## monoclinic Sr3O2(SO4) (C2/m, #12)
ML-r2SCAN results
bulk modulus: 68 GPa

## tetragonal V3Cu10Bi2O16 (I4_1/amd, #141)
ML-r2SCAN results
estimated band gap: 0.00 eV

## Mg2(SeO3)F2 (Pnma)
ML-r2SCAN results
formation energy: -2.55 eV/atom

## Ti4FeCu3 (P-421m)
ML-r2SCAN results
shear modulus: 49 GPa